Al₃InO₆ [R3̄], native In interstitial (Inᵢ), in the growth that favours it most / ML-r2SCAN with HSE06 band edges (remark: further charges may be stable) / midgap formation energy 4.91 eV
SrAgSF [Cmme], S-on-F antisite defect (SF), in the growth that favours it most / ML-r2SCAN with HSE06 band edges (remark: further charges may be stable) / midgap formation energy 1.90 eV
Mn₂ZnAs₂ [P4₂/nmc], substitutional Sb impurity at the Mn site (SbMn), in the growth that favours it most / ML-r2SCAN with HSE06 band edges (remark: further charges may be stable) / midgap formation energy 1.67 eV
KCdSb [P4/nmm], substitutional C impurity at the Sb site (CSb), in the growth that favours it most / ML-r2SCAN+rVV10 with HSE06 band edges (remark: further charges may be stable) / midgap formation energy 4.06 eV
Zn2Al2S5 [P21], P on S's site / an ML model of the study of a defect (r2SCAN, against HSE06's band edges) (remark: further charges may be stable) / ΔEf of the defect at midgap under optimal growth conditions for its formation 0.92 eV
MgCdSn₂As₄ [I4̄], substitutional Ag impurity at the Mg site (AgMg), in the growth that favours it most / ML-r2SCAN+rVV10 with HSE06 band edges (remark: further charges may be stable) / midgap formation energy 0.74 eV
Sb₂W₂O₅(WO₃)₂ [P2₁/c], native W interstitial (Wᵢ), in the growth that favours it most / ML-r2SCAN with HSE06 band edges (remark: further charges may be stable) / midgap formation energy 3.78 eV
InPS₄ [P4̄2c], substitutional N impurity at the S site (NS), in the growth that favours it most / ML-r2SCAN+rVV10 with HSE06 band edges (remark: further charges may be stable) / midgap formation energy 2.12 eV
AgIn₃Sb₂Se₂ [P4̄m2], interstitial Ga atom (Gaᵢ) / an ML model of the study of a defect (r2SCAN+rVV10, against HSE06's band edges) (remark: further charges may be stable) / ΔEf of the defect at midgap under optimal growth conditions for its formation 1.47 eV
Y₃AlSe₆ [Cmc2₁], Y-on-Al antisite defect (YAl), in the growth that favours it most / ML-r2SCAN with HSE06 band edges (remark: further charges may be stable) / midgap formation energy 1.11 eV
Ag₄CdSi₂S₇ [Cc], substitutional Li impurity at the Cd site (LiCd), in the growth that favours it most / ML-r2SCAN with HSE06 band edges (remark: further charges may be stable) / midgap formation energy -0.41 eV
NaZnP [P4/nmm], substitutional B impurity at the P site (BP), in the growth that favours it most / ML-r2SCAN with HSE06 band edges (remark: further charges may be stable) / midgap formation energy 3.01 eV